Machine-learning estimates for materials that may not exist (not first-principles results).

Crystal	Symmetry	Functional	Modulus of rigidity [GPa]
GaRuO$_{3}$	R32	ML-r2SCAN meta-GGA	94
Ba$_{2}$AuAl$_{7}$	P$\bar{4}$m2	ML-r2SCAN meta-GGA	34.3
Sr2Si	Pnma	ML-r2SCAN meta-GGA	18.5
Y$_{3}$Co$_{7}$Ga$_{2}$	R$\bar{3}$m	ML-r2SCAN meta-GGA	50
TiFeAl$_{2}$Si$_{2}$	Pmma	ML-r2SCAN meta-GGA	109
La$_{2}$Ag$_{2}$Sn	Immm	ML-r2SCAN meta-GGA	20.4
CaPdBi$_{3}$	Amm2	ML-r²SCAN+rVV10	13.8
RuVS$_{2}$	C2/m	ML-r²SCAN+U	67
Y$_{2}$SeS$_{5}$	P1	ML-r²SCAN+rVV10	22.1
Nb$_{5}$Rh$_{6}$Ge	P2/m	ML-r2SCAN meta-GGA	87
NbTe4	P4/ncc	ML-r²SCAN+rVV10	24.8
Mn$_{3}$Zn$_{2}$In$_{2}$Pd$_{4}$	R$\bar{3}$m	ML-r2SCAN meta-GGA	32.2